Estimated by a model fitted to DFT

PtAl(111)/Be(0001) interface by ML-r2SCAN+rVV10 => work of separation 3.42 J/m²
P4mm BaTiO3(210) on I-42d CuGaTe2(110) by ML-r2SCAN+rVV10 => work of separation 0.82 J/m²